ML estimates for possibly hypothetical materials (not first-principles results)

* ZrIr3/4H-SiC (000-1) interface: ML-r2SCAN interface energy 1.22 J/m²
* amorphous S oxynitride with 5% N: ML-r2SCAN (remark: a learned potential made the glass) predicted gap with tail states 3.67 eV
* Sc2Si2S7 (P21/c, #14): ML-r2SCAN+rVV10 (remark: without LO-TO splitting) highest zone-center phonon frequency 617 cm-1
* O14Li26Se4 (P-1, #2): ML-r2SCAN+rVV10 bulk modulus 62 GPa
* Ga4Pd2Y3 (C2/m, #12): ML-r2SCAN predicted band gap 0.00 eV
* amorphous B0.77Te0.13Ti0.1O1.615: ML-r2SCAN+rVV10 (remark: a learned potential made the glass) formation energy -2.40 eV/atom
* scandium monoboride (ScB) (Cmcm, #63), (011) facet: ML-r2SCAN work function 3.30 eV
* HfOs on O-terminated diamond(111): ML-r2SCAN with HSE06 band edges (remark: this method failed a lab check) electron barrier 3.84 eV
* AuYF6 (Pna21, #33): ML-r2SCAN formation energy -2.81 eV/atom
* TlHgAu (C2/m, #12): ML-PBEsol bulk modulus 48.3 GPa
* amorphous As23Sb14Se63: ML-r2SCAN (remark: a learned potential made the glass) static dielectric constant 15.6
* Li2Ho2B2WO10 (P21/c, #14), vacancy-mediated Li self-diffusion, ion charge: 1, path: the easiest: ML-r2SCAN on a learned potential's paths migration barrier 0.97 eV